| Formula | Theory | Remark | Schottky barrier height for electrons [eV] |
|---|---|---|---|
| Nb₆C₅/3C-SiC(110) Schottky junction | ML-r²SCAN with HSE06 band edges | this method failed a lab check | 0.41 |
| RhO₂/AlGaN₂(0001) Schottky junction | ML-r²SCAN with HSE06 band edges | this method failed a lab check | 1.84 |
| V₃B₂/BAs(001) Schottky junction | ML-r²SCAN with HSE06 band edges | this method failed a lab check | 1.15 |
| Mn3GaC on Si(001) | ML-r²SCAN with HSE06 band edges | this method failed a lab check | 0.45 |